SrPdMoO6 in Pc, at 300 K; ML-r²SCAN; isotopically pure lattice thermal conductivity: 3.3 W/(m K)
Cd3SrO4 in P-43m, #215; ML-r²SCAN; bulk modulus: 91 GPa
film of palladium diarsenide (110) (Pa-3) on AgIn5Se8(001) (P-42m); ML-r2SCAN+rVV10 with HSE06 band edges (remark: this method failed a lab check); electron barrier: 0.08 eV
amorphous Sb17Se40Si43; ML-r2SCAN+D3 (remark: a learned potential made the glass); estimated gap without tail states: 1.53 eV
Fe2MnSb3 in Cmmm, #65, (001) slab; an ML model of the study of adsorption in HSE06+D4 (starting from r2SCAN's structures); adsorption energy of H by HSE06+D4: -0.73 eV
amorphous As16S35Si15Te34; ML-r2SCAN+D3 (remark: a learned potential made the glass); formation energy: -0.20 eV/atom
amorphous Ga38P62; ML-r²SCAN (remark: a learned potential made the glass); static dielectric constant: 14.0
amorphous Si0.77B0.05N0.18 (2.474 g/cc); ML-r²SCAN (remark: a learned potential made the glass); static dielectric constant: 17.1
amorphous B58Si42 oxynitride with 37% N; ML-r2SCAN with HSE06's shift (remark: a learned potential made the glass; this method failed a lab check); estimated Tauc gap: 5.20 eV
Pt10Au22Be15 in P2/m; ML-r²SCAN; formation energy: -0.36 eV per atom
C10H12N4O3 in P21; ML-r2SCAN+rVV10 (remark: without LO-TO splitting); highest zone-center phonon: 3303 cm⁻¹
Mg3CaSiN4 in I4_1/a, #88, samarium at the calcium position, at the chemical potential limit most favorable to the defect; ML-r2SCAN with HSE06 band edges (remark: further charges may be stable); formation energy with Fermi level in mid gap: -0.23 eV
Ge4Sn2TaAsO13 in P21, temperature: 300; ML-r²SCAN; mean lattice thermal conductivity with one isotope of each element at 300 K by the Boltzmann equation in r2SCAN: 2.75 W/(m K)
amorphous SiO2/HfO2 with an oxide layer of 75% V and 25% B; ML-r²SCAN (remark: a learned potential made the glass; this method failed a lab check; the HfO2 is largely crystalline); threshold shift: -0.206 V
amorphous Zn45Ge36Ga12W7 oxide; ML-r2SCAN with HSE06's shift (remark: a learned potential made the glass; this method failed a lab check); estimated Tauc gap: 3.69 eV
Al8SiO14 in C2/c, #15; ML-r2SCAN, quasi-harmonic to first order; mean linear thermal expansion at 300 K by r2SCAN: 3.7 10⁻⁶/K
C15H15NO4 in P-1; ML-r2SCAN+rVV10; hole mass: 9.6 m_e
amorphous Co44Zr28Ti16Nb12; ML-r²SCAN (remark: a learned potential made the glass); density: 7.43 g/cm³
film of Sr2Nb5O9(001) (P4/mmm) on hafnium disulfide (0001) (P-3m1); ML-r2SCAN+rVV10 with HSE06 band edges (remark: this method failed a lab check); electron barrier: 0.25 eV
1L tin diselenide in contact with copper(100); ML-r2SCAN+rVV10; unrelaxed work of separation: 3.07 J/m²
Ga2SrP2O in R3m, #160; ML-r2SCANh; static dielectric constant: 11.5
Ta4SiC2 in P6_3/mmc, #194; ML-r²SCAN; estimated band gap: 0.00 eV
InHo3S6 in Pnnm, #58, one holmium and one indium atom with their lattice sites swapped, charge: 0; ML-r²SCAN; energy to exchange two nearby atoms: 0.87 eV
Mn3Ni3Li4O12 in P-1, #2; ML-HSE; electronic permittivity: 5.53
InAg2Y8 in C2/m, #12; ML-r²SCAN; estimated band gap: 0.00 eV
amorphous Mg0.58Si0.31Sc0.11O1.365; ML-r²SCAN (remark: a learned potential made the glass); estimated gap with tail states: 4.18 eV
film of aluminum(100) (Fm-3m) on CaTa4O11(10-12) (P6_322); ML-r2SCAN+rVV10 with HSE06 band edges (remark: this method failed a lab check); electron barrier: 0.74 eV
ScCuBaS3 in Cmcm, #63, fluorine at the sulfur position; ML-r2SCAN with HSE06 band edges (remark: further charges may be stable); transition level above valence band (+1/0): 1.73 eV
Al3AgCa3 in C2/m, #12, (10-1) slab; ML-r²SCAN; surface energy: 0.74 J/m²
CaAl2C2 in P-3m1, Ca on C's site; ML-HSE (remark: further charges may be stable); transition level above valence band (0/-1): 1.36 eV
Zn3Ag2Cu in Cmmm, #65, (110) slab; ML-r²SCAN; work function: 4.36 eV
Ag5Rb2F in P2/c, #13; ML-r²SCAN; phonon-limited resistivity at 300 K: 15.8 μΩ cm